Estimated by a model fitted to DFT

crystal & case & method & association energy (neutral defects, positive = bound) [eV] \\
\hline
cubic diamond (carbon) & bismuth–magnesium defect pair (BiC–MgC) & surrogate HSE06 & 6.17 \\